Task: estimate the ML-DFT (r2SCAN) result for a (10-11) slab of HfWN2 (P6_3/mmc).
Answer: surface energy 1.3 J/m²

Task: estimate the ML-DFT (r2SCAN) result for a (310) slab of SrAgIn2 (Cmcm).
Answer: surface energy 0.7 J/m²

Q: What does ML-DFT (r2SCAN) give for a (110) slab of AgPdVO4 (Fdd2)?
A: The surface energy is 0.7 J/m².

Q: What does ML-DFT (r2SCAN) give for a (110) slab of Ho3Sc2Ga3O12 garnet?
A: The surface energy is 2.0 J/m².

Task: estimate the ML-DFT (r2SCAN) result for a (112) slab of MoPd6Au (P4/mmm).
Answer: surface energy 1.6 J/m²

Task: estimate the ML-DFT (r2SCAN) result for a (201) slab of Ti2RuRh9 (P4mm).
Answer: surface energy 2.5 J/m²

Q: What does ML-DFT (r2SCAN) give for a (03-2) slab of C6H7NO6S2 (P-1)?
A: The surface energy is 0.1 J/m².

Q: What does ML-DFT (r2SCAN) give for the (111) surface of BaPdPtTlIn (P4/nmm)?
A: The surface energy is 0.8 J/m².

Q: What does ML-DFT (r2SCAN) give for the (010) surface of Ti4CrInGaFe (Pmmm)?
A: The surface energy is 1.7 J/m².

Q: What does ML-DFT (r2SCAN) give for the (010) surface of Th2BeFeGe3Pd11 (Pmn21)?
A: The surface energy is 1.4 J/m².

Task: estimate the ML-DFT (r2SCAN) result for a (310) slab of Co2OsSi3 (C2/m).
Answer: surface energy 2.0 J/m²

Q: What does ML-DFT (r2SCAN) give for a (102) slab of Ga2SbP (I-42d)?
A: The surface energy is 0.7 J/m².